{"formula": "osmium monosilicide (110) [P2₁3] covered by PdCoO₂ (0001) [R3̄m]", "xc": "ML-r2SCAN+rVV10", "remark": "this method failed a lab check", "work of separation [J m⁻²]": 5.14}
{"formula": "R-3m GaGeTe(0001) on R-3m KLaO2(0001)", "xc": "ML-r2SCAN+rVV10", "remark": "this method failed a lab check", "work of separation [J m⁻²]": 0.24}
{"formula": "aluminum phosphide (110) [F4̄3m] covered by RbO (001) [Immm]", "xc": "ML-r2SCAN+rVV10", "remark": "this method failed a lab check", "work of separation [J m⁻²]": 0.35}
{"formula": "copper (100) [Fm3̄m] covered by Ca₃PN (110) [Pm3̄m], lattice match 2", "xc": "ML-r2SCAN+rVV10", "remark": "this method failed a lab check", "work of separation [J m⁻²]": 1.31}
{"formula": "zinc germanium nitride (010) [Pna2₁] covered by zinc silicon nitride (010) [Pna2₁]", "xc": "ML-r2SCAN+rVV10", "remark": "this method failed a lab check", "work of separation [J m⁻²]": 4.58}
{"formula": "P6/mmm YCu5(10-10) on F-43m GaSb(110)", "xc": "ML-r2SCAN+rVV10", "remark": "this method failed a lab check", "work of separation [J m⁻²]": 1.90}
{"formula": "Fd-3m MgAl2O4(110) on Pmc21 AlInN2(100) [wurtzite (11-20)], fit 2", "xc": "ML-r2SCAN+rVV10", "remark": "this method failed a lab check", "work of separation [J m⁻²]": 2.11}
{"formula": "InGaAs₂ (001) [P4̄m2] [zincblende (100)] covered by nickel fluoride (100) [P4₂/mnm]", "xc": "ML-r2SCAN+rVV10", "remark": "this method failed a lab check", "work of separation [J m⁻²]": 0.51}
{"formula": "strontium titanate (110) [Pm3̄m] covered by tantalum diboride (101̄1) [P6/mmm]", "xc": "ML-r2SCAN+rVV10", "remark": "this method failed a lab check", "work of separation [J m⁻²]": 1.37}
{"formula": "bismuth oxyselenide (112) [I4/mmm] covered by HZO (101) [P1̄] [baddeleyite (-101)]", "xc": "ML-r2SCAN+rVV10", "remark": "this method failed a lab check", "work of separation [J m⁻²]": 1.17}
{"formula": "R-3 NaBiO3(0001) on P4mm BaTiO3(100)", "xc": "ML-r2SCAN+rVV10", "remark": "this method failed a lab check", "work of separation [J m⁻²]": 0.88}
{"formula": "Fm-3m Cu(100) on Pmmn RuB2(001), fit 4", "xc": "ML-r2SCAN+rVV10", "remark": "this method failed a lab check", "work of separation [J m⁻²]": 3.35}
{"formula": "Hf₃Si₂ (100) [P4/mbm] covered by XeIF₇ (001) [I4/m], lattice match 4", "xc": "ML-r2SCAN+rVV10", "remark": "this method failed a lab check", "work of separation [J m⁻²]": 5.52}
{"formula": "gold (100) [Fm3̄m] covered by Hf₃Te₂ (001) [I4/mmm], lattice match 2", "xc": "ML-r2SCAN+rVV10", "remark": "this method failed a lab check", "work of separation [J m⁻²]": 0.92}
{"formula": "La₄Ti₃O₁₂ (0001) [R3̄] covered by NbGa₃ (101) [I4/mmm]", "xc": "ML-r2SCAN+rVV10", "remark": "this method failed a lab check", "work of separation [J m⁻²]": 1.34}
{"formula": "Pm-3m TiTc(110) on Fm-3m PtIn2(110)", "xc": "ML-r2SCAN+rVV10", "remark": "this method failed a lab check", "work of separation [J m⁻²]": 3.17}
{"formula": "I4/mmm KrF2(101) on P-4m2 InGaAs2(001) [zincblende (100)]", "xc": "ML-r2SCAN+rVV10", "remark": "this method failed a lab check", "work of separation [J m⁻²]": 2.28}
{"formula": "Ba₂HfS₄ (001) [I4/mmm] covered by NbRu (111) [P4/mmm]", "xc": "ML-r2SCAN+rVV10", "remark": "this method failed a lab check", "work of separation [J m⁻²]": 1.78}
{"formula": "germanium dioxide (100) [P4₂/mnm] covered by SrMg₂Sb₂ (101̄1) [P3̄m1]", "xc": "ML-r2SCAN+rVV10", "remark": "this method failed a lab check", "work of separation [J m⁻²]": 0.73}
{"formula": "Im-3m V(100) on I4/mcm W2B(001)", "xc": "ML-r2SCAN+rVV10", "remark": "this method failed a lab check", "work of separation [J m⁻²]": 6.12}
{"formula": "niobium carbide (100) [Fm3̄m] covered by thorium silicate (100) [I4₁/amd]", "xc": "ML-r2SCAN+rVV10", "remark": "this method failed a lab check", "work of separation [J m⁻²]": 1.21}
{"formula": "strontium pyroniobate (010) [Cmc2₁] covered by tin disulfide (0001) [P3̄m1]", "xc": "ML-r2SCAN+rVV10", "remark": "this method failed a lab check", "work of separation [J m⁻²]": 0.31}
{"formula": "I4/mcm Co2B(101) on Fm-3m Al(111)", "xc": "ML-r2SCAN+rVV10", "remark": "this method failed a lab check", "work of separation [J m⁻²]": 4.07}
{"formula": "palladium diselenide (001) [Pbca] covered by iridium (100) [Fm3̄m]", "xc": "ML-r2SCAN+rVV10", "remark": "this method failed a lab check", "work of separation [J m⁻²]": 2.22}
{"formula": "bismuth oxytelluride (103) [I4/mmm] covered by aluminum (111) [Fm3̄m]", "xc": "ML-r2SCAN+rVV10", "remark": "this method failed a lab check", "work of separation [J m⁻²]": 1.28}
{"formula": "sodium iodide (100) [Fm3̄m] covered by niobium nitride (101̄0) [P6̄m2], lattice match 2", "xc": "ML-r2SCAN+rVV10", "remark": "this method failed a lab check", "work of separation [J m⁻²]": 0.27}
{"formula": "iron diphosphide (101) [Pnnm] covered by magnesium antimonate (100) [P4₂/mnm]", "xc": "ML-r2SCAN+rVV10", "remark": "this method failed a lab check", "work of separation [J m⁻²]": 2.36}
{"formula": "copper aluminum diselenide (103) [I4̄2d] covered by AuSn (101̄0) [P6₃/mmc]", "xc": "ML-r2SCAN+rVV10", "remark": "this method failed a lab check", "work of separation [J m⁻²]": 0.82}
{"formula": "P213 CoSi(110) on P42/mnm SnO2(100)", "xc": "ML-r2SCAN+rVV10", "remark": "this method failed a lab check", "work of separation [J m⁻²]": 1.99}
{"formula": "TbNiSb (100) [F4̄3m] covered by zinc telluride (110) [F4̄3m]", "xc": "ML-r2SCAN+rVV10", "remark": "this method failed a lab check", "work of separation [J m⁻²]": 1.23}
{"formula": "nickel monoaluminide (110) [Pm3̄m] covered by CuAl (112̄) [C2/m]", "xc": "ML-r2SCAN+rVV10", "remark": "this method failed a lab check", "work of separation [J m⁻²]": 2.87}
{"formula": "P6/mmm ZrB2(0001) on Im-3m Fe(100)", "xc": "ML-r2SCAN+rVV10", "remark": "this method failed a lab check", "work of separation [J m⁻²]": 5.09}